ML estimates for real and hypothetical materials:

We ran ML-r²SCAN+rVV10 with HSE06 band edges on Zn on Mg's site in MgZn4Se5 in P3m1 (in the growth that favours it most) (remark: further charges may be stable) and found that its formation energy with the Fermi level at midgap is -0.10 eV.
We ran ML-r²SCAN+rVV10 with HSE06 band edges on V_{Te} in Cd₃Zn₂TeSe₄ in Imm2 (in the growth that favours it most) (remark: further charges may be stable) and found that its formation energy with the Fermi level at midgap is 1.26 eV.
We ran ML-r²SCAN+rVV10 with HSE06 band edges on Se vacancy in Sr6Hf2Si2Se13 in Pmna (in the growth that favours it most) (remark: further charges may be stable) and found that its formation energy with the Fermi level at midgap is 1.86 eV.
We ran an ML model of the study of a defect (r²SCAN+rVV10, against HSE06's band edges) on interstitial Zn in Ag2In2Se3S in C2 (remark: further charges may be stable) and found that its defect formation energy for a midgap Fermi level, minimized over the allowed atomic chemical potentials is 1.80 eV.
When V_{Cu} in CuHgInTe₃ in Cm (in the growth that favours it most) is calculated with ML-r²SCAN+rVV10 with HSE06 band edges (remark: further charges may be stable), the formation energy with the Fermi level at midgap is 0.07 eV.
We ran ML-r²SCAN with HSE06 band edges on Ta_{Al} in SrAlTaO₅ in C2/c (in the growth that favours it most) (remark: further charges may be stable) and found that its formation energy with the Fermi level at midgap is -1.70 eV.
When N_{C} in MgAl₂C₂ in P3̄m1 (in the growth that favours it most) is calculated with ML-r²SCAN with HSE06 band edges (remark: further charges may be stable), the formation energy with the Fermi level at midgap is 0.75 eV.
When Yᵢ in Y₄PbO₈ in C2/m (in the growth that favours it most) is calculated with ML-r²SCAN with HSE06 band edges (remark: further charges may be stable), the formation energy with the Fermi level at midgap is 2.95 eV.
When Cd vacancy in MgZn2CdTe4 in I-42m (in the growth that favours it most) is calculated with ML-r²SCAN+rVV10 with HSE06 band edges (remark: further charges may be stable), the formation energy with the Fermi level at midgap is 0.93 eV.
When F on O's site in Ba5Ta4O15 in P-3m1 (in the growth that favours it most) is calculated with ML-r²SCAN with HSE06 band edges (remark: further charges may be stable), the formation energy with the Fermi level at midgap is -1.31 eV.
When N_{O} in Cu₇GaAl₆O₁₄ in C2/m is calculated with an ML model of the study of a defect (r²SCAN, against HSE06's band edges, with one trapped carrier's self-interaction removed) (remark: further charges may be stable), the defect formation energy for a midgap Fermi level, minimized over the allowed atomic chemical potentials is 2.98 eV.
When V_{Ra} in Ra₂ZrO₄ in I4/mmm (in the growth that favours it most) is calculated with ML-r²SCAN with HSE06 band edges (remark: further charges may be stable), the formation energy with the Fermi level at midgap is 0.81 eV.